Estimates for ideal, clean interfaces

* TaN(11-20) [P-6m2] on RuP2(010) [Pnnm]: surrogate r²SCAN+rVV10 (remark: this method failed a lab check: work of separation) work of separation (WoS) 3.69 J m⁻²
* InTe(111) [Fm-3m] on La(0001) [P63/mmc]: surrogate r²SCAN+rVV10 work of separation (WoS) 1.92 J m⁻²
* SrPd2(100) [Fd-3m] on CoB(210) [Pnma]: surrogate r²SCAN+rVV10 work of separation (WoS) 2.88 J m⁻²
* Fm-3m SnTe(100) on Fm-3m NaCl(100): surrogate r²SCAN+rVV10 work of separation (WoS) 0.23 J m⁻²
* Ti5Al2C3(0001) [R-3m] on PtCoO2(0001) [R-3m]: surrogate r²SCAN+rVV10 work of separation (WoS) 7.01 J m⁻²
* P63/mmc Nb2GaC(0001) on Fm-3m CdF2(110): surrogate r²SCAN+rVV10 (remark: this method failed a lab check: work of separation) work of separation (WoS) 2.76 J m⁻²
* V2B3(111) [Cmcm] on TiN(100) [Fm-3m]: surrogate r²SCAN+rVV10 work of separation (WoS) 2.51 J m⁻²
* Ccce AuSn4(001) on P63/mmc ScAl3C3(0001): surrogate r²SCAN+rVV10 (remark: this method failed a lab check: work of separation) work of separation (WoS) 1.86 J m⁻²
* Co(111) [Fm-3m] on La(0001) [P63/mmc]: surrogate r²SCAN+rVV10 work of separation (WoS) 3.28 J m⁻²
* TmTl(111) [Pm-3m] on ScBO3(10-14) [R-3c]: surrogate r²SCAN+rVV10 (remark: this method failed a lab check: work of separation) work of separation (WoS) 1.29 J m⁻²
* Ir3Si(101) [I4/mcm] on CuInSe2(101) [I-42d]: surrogate r²SCAN+rVV10 (remark: this method failed a lab check: work of separation) work of separation (WoS) 1.81 J m⁻²
* P42/mnm RuO2(101) on Cmcm YSi(001): surrogate r²SCAN+rVV10 work of separation (WoS) 3.26 J m⁻²
* Pm-3m HoTl(111) on P63/mmc Hf(0001): surrogate r²SCAN+rVV10 work of separation (WoS) 2.71 J m⁻²
* LaMg2(111) [Fd-3m] on Pt2Te3(0001) [R-3m]: surrogate r²SCAN+rVV10 work of separation (WoS) 1.54 J m⁻²
* Fm-3m Pt(111) on P4/mmm TiAl(110): surrogate r²SCAN+rVV10 work of separation (WoS) 5.25 J m⁻²
* Zr5Si3(0001) [P63/mcm] on ZnSe(111)A [F-43m]: surrogate r²SCAN+rVV10 (remark: this method failed a lab check: work of separation) work of separation (WoS) 2.42 J m⁻²
* Ni2Si(100) [Pnma] on YZn(111) [Pm-3m]: surrogate r²SCAN+rVV10 work of separation (WoS) 3.54 J m⁻²
* V3S(100) [I-42m] on Ta3B2(110) [P4/mbm]: surrogate r²SCAN+rVV10 work of separation (WoS) 4.64 J m⁻²
* KI(100) [Fm-3m] on CdS(110) [F-43m]: surrogate r²SCAN+rVV10 work of separation (WoS) 0.26 J m⁻²
* Fm-3m ThSe(100) on Fm-3m NbN(100): surrogate r²SCAN+rVV10 work of separation (WoS) 1.33 J m⁻²
* R-3m PdCoO2(0001) on Fm-3m Rb2O(100): surrogate r²SCAN+rVV10 (remark: this method failed a lab check: work of separation) work of separation (WoS) 1.54 J m⁻²
* Ag3Sn(001) [Pmmn] on NbN(10-10) [P-6m2]: surrogate r²SCAN+rVV10 work of separation (WoS) 1.15 J m⁻²
* In(001) [I4/mmm] on La(0001) [P63/mmc]: surrogate r²SCAN+rVV10 work of separation (WoS) 2.05 J m⁻²
* Fm-3m Cu(110) on P63/mmc Pt2B(10-10): surrogate r²SCAN+rVV10 work of separation (WoS) 3.06 J m⁻²